A fitted model's guesses for materials that may not exist.

When single-layer HfS<sub>2</sub> contacted by Zn(10-10) is calculated with ML-r2SCAN+rVV10 with HSE06 band edges (remark: this method failed a lab check), the electron barrier is 0.29 eV. We ran ML-G0W0 with spin-orbit coupling on C<sub>20</sub>H<sub>11</sub>N<sub>3</sub> (P-1) and found that its predicted band gap is 2.73 eV. When an Al dopant on a Ga site (AlGa) in GaN (P6<sub>3</sub>mc) (in the growth that favours it most) is calculated with ML-r2SCAN with HSE06 band edges (remark: further charges may be stable), the formation energy with Fermi level in mid gap is -0.02 eV. When LiAuS<sub>2</sub>F<sub>12</sub> (Cmc2<sub>1</sub>) is calculated with ML-r2SCAN+rVV10, the energy of formation is -1.92 eV per atom. We ran ML-r2SCAN+rVV10 with HSE06 band edges on NdCd(100) on TlI(001) (remark: this method failed a lab check; 4f levels left out) and found that its electron barrier is 0.37 eV. We ran ML-HSE06 on NaBaY(GaO<sub>3</sub>)<sub>2</sub> (R-3) and found that its predicted band gap is 5.07 eV. We ran ML-r2SCAN with HSE06 band edges on a N dopant on a Sb site (NSb) in TbPtSb (F-43m) (remark: further charges may be stable; 4f levels left out) and found that its transition level above valence band (0/-1) is 0.21 eV. When Na<sub>4</sub>Ti<sub>5</sub>O<sub>12</sub> (C2/m) (temperature: 300) is calculated with ML-r2SCAN, the mean lattice thermal conductivity with one isotope of each element at 300 K by the Boltzmann equation in r2SCAN is 2.14 W/(m K). We ran ML-r2SCAN+rVV10 with HSE06 band edges on P-6m2 WC(10-10) on I41/a SrWO4(001) (remark: this method failed a lab check) and found that its electron barrier is 2.43 eV. We ran ML-r2SCAN+U and HSE06 on Ni<sub>2</sub>As<sub>2</sub>O<sub>7</sub> (C2/m) and found that its static permittivity is 9.9. We ran ML-r2SCAN+rVV10 with HSE06 band edges on single-layer WSSe (S side down) contacted by ZrSiTe (remark: this method failed a lab check) and found that its electron barrier is 0.94 eV. We ran ML-r2SCAN with HSE06 band edges on a Ti<sub>3</sub>Pt<sub>5</sub>/Si(001) Schottky junction, with Sb segregation (remark: this method failed a lab check) and found that its electron barrier is 0.46 eV.